Predictions of a model fitted to DFT for real and hypothetical materials.

With ML-r2SCAN+rVV10, we obtain for HfSn4Ta3S8 (P4/mmm) (remark: without LO-TO splitting) a highest phonon wavenumber at q = 0 (without LO–TO splitting) of 383 cm⁻¹.

With ML-r2SCAN+rVV10, we obtain for amorphous Ge70Ta30 oxide (remark: a learned potential made the glass) a density (d) of 4.98 g/cm^3.

Calculations on the KTaO3(100)/PbS(111) heterojunction with ML-r2SCAN+rVV10 with HSE06 band edges yield a valence band offset of KTaO3 with respect to PbS of -3.05 eV.

Calculations on a Pd(110) contact to 1L MoSi2N4 with ML-r2SCAN+rVV10 yield an unrelaxed separation energy per unit area of 0.75 J/m2.